Estimates, from a fitted model

Columns: ML-estimated workfunction [eV]; ML-estimated modulus of rigidity [GPa]; ML-estimated formation enthalpy [eV/at.]; ML-estimated bulk modulus [GPa]
N5W4 4.68 153 -0.33 346
OH6NCaBr3 4.73 9.4 -1.12 19.8
Y₀.₉₅Dy₀.₀₅ 3.14 24.9 -0.08 41.2
Mg₀.₉₅Mn₀.₀₅S 4.43 51 -1.70 77
Sr4B0.97Ga0.03CN5 3.30 26.5 -0.99 67
Li3Mn0.25Au0.75 3.04 13.3 -0.24 32.8
Fe(InTe₂)₂ 4.82 15.4 -0.33 29.3
Ho₀.₂₅Er₀.₇₅ 3.18 27.6 -0.09 42.8